| compound | space group | method | hole mass [m0] |
|---|---|---|---|
| Na5TlS4 | P21/m | ML-r2SCAN | 1.7 |
| SnTlKSe3 | C2/m, monoclinic | ML-r2SCAN+rVV10 | 1.0 |
| BaPdO3 | Pnma | ML-r2SCAN | 4 |
| Sr2PbTeSe2 | I4/mmm | ML-r2SCAN+rVV10 | 0.22 |
| VO(PO4) | Fddd | ML-r2SCAN | 3.0 |
| TcLiNaBr6 | P-31c, trigonal | ML-r2SCAN+rVV10 | 4 |
| MgAs2Cl2 | P-3m1, trigonal | ML-r2SCAN | 0.7 |
| HgNaF4 | C2/m, monoclinic | ML-r2SCAN | 8 |
| TiICl2 | Amm2 | ML-r2SCAN+U+rVV10 | 2.8 |
| Ca4Ra4Sb2As2SeO | C2/c, monoclinic | ML-r2SCAN+rVV10 | 0.6 |
| C10H6N2O4S | P-1, triclinic | ML-r2SCAN+rVV10 | 6 |
| Ca4SiN4 | P2_1/c, monoclinic | ML-r2SCAN | 4 |